# Machine-learning estimates

| compound | symmetry | method | result |
|---|---|---|---|
| Co5RhCr2Pd2 | P4/mbm, tetragonal | ML-r²SCAN | free-carrier plasma frequency 3.30 eV |
| Ti7V6Zn3PtN6 | P4mm, tetragonal | ML-r²SCAN | free-carrier plasma frequency 2.50 eV |
| Sr4Ga7Si7Ag24 | Pccm, orthorhombic | ML-r²SCAN | free-carrier plasma frequency 3.29 eV |
| Al3Zn7Cu7Au3 | Pmma, orthorhombic | ML-r²SCAN | free-carrier plasma frequency 6.32 eV |
| Sr6Mg5Zn | Cmmm, orthorhombic | ML-r²SCAN | free-carrier plasma frequency 3.94 eV |
| Ca3Ag4Sn9Pd2 | P-31m, trigonal | ML-r²SCAN | free-carrier plasma frequency 4.00 eV |
| Ga2Rh2Ge | P4/mbm, tetragonal | ML-r²SCAN | free-carrier plasma frequency 4.93 eV |
| Pt4ZnAl12 | P-3, trigonal | ML-r²SCAN | free-carrier plasma frequency 4.61 eV |
| Ca5Eu3In6Ni4 | P4/mmm, tetragonal | ML-r²SCAN | free-carrier plasma frequency 2.46 eV |
| Mg2Ta5SiGe3 | P3m1 | ML-r²SCAN, from the Fermi surface | direction-averaged plasma frequency 2.69 eV |
| SrTiZn5Ga3Ag4 | Amm2, orthorhombic | ML-r²SCAN | free-carrier plasma frequency 3.32 eV |
| Sr4Al6Tl6Ga3Sb3 | P21/c, monoclinic | ML-r²SCAN | free-carrier plasma frequency 2.37 eV |
| Y2Ir2Ge | C2/c, monoclinic | ML-r²SCAN | free-carrier plasma frequency 2.60 eV |
| CuSi17As3 | Pm, monoclinic | ML-r²SCAN | free-carrier plasma frequency 1.38 eV |
| Ti2NiAl3 | P63/mmc, hexagonal | ML-r²SCAN | free-carrier plasma frequency 2.73 eV |
| Al6PdTe3S2 | C2/m | ML-r²SCAN | free-carrier plasma frequency 2.15 eV |
| Zn10Co3Cu2Ir2 | Pc | ML-r²SCAN | free-carrier plasma frequency 3.07 eV |
| BiOs2Te3 | P-3m1, trigonal | ML-r²SCAN+rVV10 | free-carrier plasma frequency 2.87 eV |
| Ni6Cu2N | Fm-3m, cubic | ML-r²SCAN | free-carrier plasma frequency 2.91 eV |
| BaZn2Ga | Imm2 | ML-r²SCAN | free-carrier plasma frequency 3.99 eV |
| CeRu2As2 | I4/mmm | ML-r²SCAN | free-carrier plasma frequency 3.01 eV |
| Pa2O4F | R-3m, rhombohedral | ML-r²SCAN | free-carrier plasma frequency 1.20 eV |
| PdAl7 | Fm-3m, cubic | ML-r²SCAN | free-carrier plasma frequency 7.98 eV |
| FeAu4Zn | P4/mmm, tetragonal | ML-r²SCAN | free-carrier plasma frequency 6.56 eV |
| Ti3BPN | P-3m1, trigonal | ML-r²SCAN | free-carrier plasma frequency 2.77 eV |
| Np3RhNb2AgGe2 | P-3m1, trigonal | ML-r²SCAN | free-carrier plasma frequency 2.02 eV |
| Zr3Sc4Mn3Co6N2 | Cmmm, orthorhombic | ML-r²SCAN | free-carrier plasma frequency 1.85 eV |
| Sc3AuGa2 | Cmmm, orthorhombic | ML-r²SCAN | free-carrier plasma frequency 3.35 eV |
| Nb2Ge3Bi2Se8 | Amm2 | ML-r²SCAN+rVV10, from the Fermi surface | direction-averaged plasma frequency 1.13 eV |
| Rb2Pt4PdSn3 | P-4m2, tetragonal | ML-r²SCAN | free-carrier plasma frequency 3.93 eV |
| Ti6ZnSn3Pd4 | R-3m, rhombohedral | ML-r²SCAN | free-carrier plasma frequency 1.78 eV |
| GdCuGa3 | I4mm, tetragonal | ML-r²SCAN | free-carrier plasma frequency 4.52 eV |